## ZrGeGa (space group Cmcm), (021) surface
ML-RPBE results
Ead of C using RPBE: 2.33 eV

## Ca3Cu2O5(0 0 1) surface (space group Immm, No. 71)
ML-RPBE results
Ead of Cl using RPBE: -0.11 eV

## Cu4ZnZr(1 1 1) surface (space group F-43m, No. 216)
ML-RPBE results
Ead of S using RPBE: -1.99 eV

## BaHgSnTe4(1 0 0) surface (space group Ama2, No. 40)
an ML model of the study of adsorption in HSE06 (starting from r2SCAN+rVV10's structures) results
energy of adsorption of CO from the Heyd–Scuseria–Ernzerhof (HSE06) functional: -0.22 eV

## Li2SSeZn(-1 2 1) surface (space group P-1, No. 2)
ML-RPBE results
Ead of N using RPBE: 2.30 eV

## AgCuS4SnZn(0 1 0) surface (space group Pc, No. 7)
ML-RPBE results
Ead of H using RPBE: 0.61 eV

## Cu5In(0 1 0) surface (space group Cmmm, No. 65)
ML-DFT (r2SCAN) results
meta-GGA (r2SCAN) adsorption energy for *H: -0.20 eV

## As2Cr2Cu(11-20) surface (space group P3m1, No. 156)
an ML model of the study of adsorption in HSE06 (starting from r2SCAN's structures) results
HSE06 ΔE_ads(H): -0.25 eV

## lithium tantalate(0 1 1) surface (space group Pnma, No. 62)
an ML model of the study of adsorption in HSE06+D4 (starting from r2SCAN's structures) results
E_ads of CO (HSE06+D4): -0.42 eV

## Ni3P2S2 (space group C2/m), (001) surface
an ML model of the study of adsorption in HSE06+D4 (starting from r2SCAN's structures) results
H adsorption energy (HSE06+D4): -0.20 eV

## Al2IrZr(1 1 2) surface (space group I4/mmm, No. 139)
ML-DFT (r2SCAN) results
meta-GGA (r2SCAN) adsorption energy for *Cl: -2.11 eV

## ZrTi2O (space group Cmmm), (021) surface
ML-RPBE results
ΔE_ads(OH) at the RPBE level: -2.26 eV